Q: What does ML-r²SCAN with hybrid band edges give for a-Zr<sub>0.6</sub>Ca<sub>0.4</sub>O<sub>1.6</sub> deposited on 1L-WSe<sub>2</sub> (remark: a learned potential made the glass; this method failed a lab check)?
A: The electron barrier is 2.31 eV.